About these data: all values are estimated by a machine-learned model of the named method and are neither calculated nor measured. Some random noise has been added.

With exchange and correlation described by estimated HSE, the interstitial trapping energy for the complex formed when an interstitial N atom joins a single PV defect in Ge (remark: all defects neutral) is 2.71 eV.
For a vacancy of O next to Sb on La's site in rhombohedral LaAlO3 (R-3c), the binding energy (neutral defects, energy cost of separating the pair) at the estimated HSE level of theory is 1.0 eV.
For a system consisting of the La (111)/B-terminated Ta₂B (001) boundary decorated with 5.2e14 atoms/cm² of N (remark: not checked against measurements), the estimated r²SCAN impurity-modified work of separation is 2.0 J/m^2.
The short answer is that the estimated HSE E_bind (neutral pair from neutral constituents, > 0 is attractive) for a pair made of an Al interstitial defect and a Ta interstitial defect in cubic SZn is 2.2 eV.
Entry for the defect in elemental silicon-I made by adding an extra W atom between lattice sites to the vacancy-dopant cluster GeV: estimated HSE sequential binding energy (energy with which the preformed neutral cluster holds one further neutral interstitial) = 3.7 eV.
Next is the (H_i + Nb_i) complex in zincblende SiGe (F-43m, No. 216, ordered alloy), where estimated HSE puts the binding energy (neutral defects, positive if bound) at 1.6 eV.
In estimated r2SCAN+rVV10, the relaxed separation work associated with Ru (0001) on MoO₂ (-101) with a sheet density of 9.9e14 C atoms per cm² between them (remark: this method has passed no lab check, and failed one on pairs that react) is about 2.6 J/m^2.
The pairing energy (neutral defects, energy released on pairing) that estimated HSE assigns to the Nb–Pt complex (Nb_{Si}–Pt_{i}) in zinc-blende SiGe (F-43m, no. 216, ordered alloy structure) is 2.2 eV.
With exchange and correlation described by estimated r2SCAN+rVV10, the work of separation after relaxation for a film of Al (111) on TaSi₂ (11-21) with 1.4e15 C atoms per square centimetre at the interface (remark: this method has passed no lab check, and failed one on pairs that react) is about 1.7 J/m^2.
If you need the complex binding energy (neutral defects, > 0 is attractive) for interstitial Cu next to interstitial Mn in ceria (CeO2) (Fm-3m), estimated HSE gives about 0.8 eV.
For AgMg (110)/Mg-terminated MgB₂ (0001) with 4.5 atoms/nm² of N between film and substrate (remark: this method has passed no lab check, and failed one on pairs that react), the work of separation after relaxation at the estimated r2SCAN+rVV10 level of theory is 2.9 J/m^2.
With exchange and correlation described by estimated HSE, the E_bind (neutral defects, positive = bound) for the Ni_{Al}-Se_{O} complex in alpha-Al2O3 (R-3c) is 1.83 eV.
The estimated r2SCAN+rVV10 number for the relaxed separation work of LiAlO₂ (100) covered first with Zr at 0.80 monolayer coverage and then with Ru (0001) (remark: this method failed a lab check: a work of adhesion's change between two substrates) is 1.6 J/m^2.
As for a substitutional Ga atom at the plane of contact between LaRh₂ and Ge (110) (remark: an idealized interface), the minimum segregation energy (interface minus semiconductor interior, at the most favourable site) with estimated r²SCAN comes out at -0.1 eV.
The short answer is that the estimated r²SCAN relaxed film-substrate work of separation for the Nb (110)/YB-terminated YB₂ (11-21) stack with 0.17 ML of Mg between the layers (remark: not checked against measurements) is about 2.80 J/m^2.
